Estimates, from a fitted model

Columns: ML-estimated Young's modulus [GPa]; ML-estimated energy of formation [eV per atom]
tricalcium dibismuthide: 48.8 -0.96
Nb₀.₈₃Ti₀.₁₇N (niobium titanium nitride): 445 -1.32
Cr₂ScC (chromium scandium carbide): 216 -0.32
C5HfIrNbTaV: 381 -0.55
intermetallic Ag₆Al₅: 106 -0.07
MgMo3Ir2O9: 191 -1.69
intermetallic Pt₀.₉₃Rh₀.₀₇: 172 0.04
GaCoPd: 156 -0.40
Er₀.₆₅₃₇Tm₀.₀₁₃₃Yb₀.₆₆₇Lu₀.₆₆₇Si₂O₇: 193 -3.54
NdPd₂As₂ (neodymium palladium arsenide): 110 -0.92
CdGe: 55 0.07
intermetallic Fe₀.₄₈Ni₀.₅₂: 203 -0.06
intermetallic AlSc₃Ti: 105 -0.29
intermetallic V₇.₃₈Co₅.₆₂: 219 -0.15
Gd₅Mg₅Al₁₂Co₄Ge₆: 141 -0.55
V₂GaSiH₂C₃: 201 -0.25